Estimated by a model fitted to DFT

With ML-predicted HSE06, we obtain for the Sn_Ge-V_Ge pair in rutile GeO2 (space group P42/mnm) a pair binding energy at total charge 0 of 0.43 eV.

Calculations on I on the O sublattice and substitutional Si on the Ga site on neighbouring sites in β-Ga2O3 with ML-estimated HSE06 yield a Fermi-level-dependent binding energy at the host's own trapped hole's level of -1.33 eV.

Calculations on a complex of interstitial sodium and interstitial silicon in α-quartz SiO2 with ML-predicted HSE06 yield a fixed-charge binding energy (q = -1) of 2.17 eV.

With ML-estimated HSE06, we obtain for the Na-on-In substitution next to an extra Na atom between lattice sites in In0.5Ga0.5As, with In and Ga in alternate (001) planes (the real alloy is mostly random) a neutral binding energy of 1.25 eV.

With ML-estimated HSE06, we obtain for the Re-on-B substitution immediately neighbouring one Mg atom in place of a host B atom in zinc-blende BAs an energy lowering upon pairing, Mg_B(-1) + Re_B(0) → Mg_B–Re_B(-1) of 0.13 eV.

Calculations on a complex of silicon on the zirconium site and a hydrogen atom at an interstitial site in monoclinic ZrO2 with estimated HSE06 yield a complex binding energy for total charge -1 of 1.48 eV.

With estimated HSE06, we obtain for a missing N atom paired with a Mn atom at an interstitial site in wurtzite GaN a fixed-charge binding energy for v_N(+1) + Mn_i(+2) → v_N–Mn_i(+3) of -0.04 eV.

Calculations on substitutional Ca on the Al site next to substitutional Sn on the Al site in α-Al2O3 with ML-predicted HSE06 yield a binding energy, neutral complex from neutral partners of 5.57 eV.

With surrogate HSE06, we obtain for a complex of titanium at a silicon site and titanium replacing a silicon atom in β-Si3N4 a binding energy (positive if they attract) (Ti_Si(-1) + Ti_Si(0) → Ti_Si–Ti_Si(-1)) of 0.35 eV.

Calculations on a complex of Ca replacing an In atom and a Zn_In substitution in bixbyite In2O3 with ML-predicted HSE06 yield a neutral complex dissociation energy of 1.09 eV.

With surrogate HSE06, we obtain for Mn substituting for Hf as a nearest neighbour of S at a site normally held by O in monoclinic HfO2 (space group P21/c) a binding energy in the neutral charge state of 1.66 eV.

Calculations on La on Al's site next to Mo on Al's site in wurtzite AlN (space group P63mc) with ML-estimated HSE06 yield a binding energy (positive if they attract) (La_Al(0) + Mo_Al(-2) → La_Al–Mo_Al(-2)) of 0.53 eV.